Formula & Symmetry & Functional & Unscreened plasma frequency [eV] \\
\hline
V3Cr3P4 & Amm2, #38 & ML-r2SCAN & 1.57 \\
Zn5Ga3 & I-4m2 & ML-r2SCAN & 9.18 \\
Ba3Cu7Sn4Au14 & P21 & ML-r2SCAN & 3.15 \\
Li3IrPd4Zn4In4 & Fm-3m, #225 & ML-r2SCAN & 6.51 \\
YbAuSb & P6_3mc, #186 & ML-r2SCAN & 1.37 \\
Sm2Re7B3 & P6/mmm, #191 & ML-r2SCAN & 3.29 \\
La6Lu4O5 & C2/m, #12 & ML-r2SCAN & 2.20 \\
LaMg5Rh & Cmcm, #63 & ML-r2SCAN & 3.39 \\
BiNbS4 & C2/m, #12 & ML-r²SCAN+rVV10 & 0.75 \\
MgFeCoAs2 & I-4m2, #119 & ML-r2SCAN & 2.32 \\
Sc6Cu2Sn & Immm & ML-r2SCAN & 1.44 \\
In4Ga2Cu12H3 & Pnnm, #58 & ML-r2SCAN & 5.51 \\
La5SbSe4 & I4/mmm, #139 & ML-r²SCAN+rVV10 & 4.30 \\
CaCo2Si2N & I4/mmm, #139 & ML-r2SCAN & 3.25 \\
SrGaSn2 & P4/nmm, #129 & ML-r²SCAN+rVV10 & 5.00 \\
Ti8Be14Co9Si4 & C2/m & ML-r2SCAN & 2.01 \\
Ca2AuGa5 & Cmcm, #63 & ML-r2SCAN & 3.67 \\
Mn4Fe2Ga3 & C2/m, #12 & ML-r2SCAN & 2.81 \\
SrMo2O5 & R3m, #160 & ML-r2SCAN & 1.87 \\
Zr5BiRhS7 & R-3, #148 & ML-r2SCAN & 1.99 \\
Y5PtAu2 & Cmmm, #65 & ML-r2SCAN & 2.45 \\
Sr4Al3Sb & Pmm2, #25 & ML-r2SCAN & 2.02 \\
BaCaSi2 & Pmc2_1, #26 & ML-r2SCAN & 1.72 \\
Ca2NiTe2Ir2 & C2/m & ML-r²SCAN+rVV10 & 2.63 \\